| compound | symmetry | case | method | remark | result |
|---|---|---|---|---|---|
| cubic TiN (100)/rhombohedral NaN3 (01-12) | - | - | ML-r²SCAN+rVV10 with HSE06 band edges | this method failed a lab check | electron Schottky barrier 1.24 eV |
| rhombohedral Y2(CN2)3 | #167 | Mg_Y | ML-DD-RSH-CAM | further charges may be stable | (-/0) thermodynamic transition level above the valence band edge 1.66 eV |